Learned estimates of DFT results for possibly hypothetical materials (not first-principles results).

Calculations on RaThAs2 (R-3m) (at 300 K) with ML-r²SCAN+rVV10 yield a lattice thermal conductivity κl in the absence of isotopic disorder of 4.8 W/m·K.
Calculations on Al5Rh4Mn (#83) with ML-DFT (r2SCAN) yield an elastic shear modulus of 97 GPa.
With ML-DFT (r2SCAN), we obtain for OMn6As4 (#187) a bulk modulus K of 75 GPa.
With ML-r²SCAN+rVV10, we obtain for a-Sn35Ge39S26 (at.%) (remark: a learned potential made the glass) a modulus of elasticity of 47.2 GPa.
With ML-DFT (r2SCAN), we obtain for InBaSi4N7 (#186) a high-frequency dielectric constant ε∞ (r2SCAN) of 4.79.
Calculations on CuNi9Fe2 (#1) with ML-DFT-PBEsol yield a bulk modulus K of 221 GPa.
Calculations on a Sc2PN2(110) slab (#129) with ML-DFT (r2SCAN) yield a surface energy of 0.91 J m-2.
With ML-DFT (r2SCAN), we obtain for Y3Ag3ZrTe8 (R-3m) a high-frequency dielectric constant ε∞ (r2SCAN) of 10.7.
With ML-DFT (r2SCAN), we obtain for Cd4In2Ag2SnS10 (P-1) a me* of 0.180 m0.
Calculations on a NiAl/AlGaAs2(001) Schottky junction with ML-DFT (r2SCAN) yield a specific interfacial energy of 1.35 J m-2.
Calculations on Cd3Pd2 (#213) with ML-r²SCAN+rVV10 yield an estimated band-gap energy of 0.00 eV.
Calculations on neutral V_S in Ga3S4 (#2) (at the S-rich extreme) with ML-DFT (r2SCAN) yield an energy of formation of 1.90 eV.
Calculations on V_Te in ScCuBaTe2S (#63) (optimal growth conditions for forming the defect) with ML-r²SCAN+rVV10 with HSE06 band edges (remark: further charges may be stable) yield a formation energy with the Fermi level at midgap of 2.34 eV.
With ML-r²SCAN+rVV10, we obtain for a-Si0.65B0.23Al0.12O0.48N0.9 (remark: a learned potential made the glass) an energy of formation ΔEf of -1.62 eV per atom.
With ML-DFT (r2SCAN), we obtain for neutral V_Pd in PdZrSi (#62) (at the Pd-rich extreme) an energy of formation of 2.78 eV.
With ML-DFT-PBEsol, we obtain for a Ti2Zr(100) slab (#227) an electron work function of 3.54 eV.